Formula  Space group  Theory  Imaginary part of the relative permittivity at 633 nm
rhodium zinc germanide (Rh3Zn2Ge2)  R-3m  ML-r²SCAN  17.1